Learned estimates of DFT results for real and hypothetical materials (not calculations):

ML-r2SCAN+U shifted to the HSE06 gap run on Mn3CrP6Te2O24 (P1) finished: refractive index at 589 nm = 1.83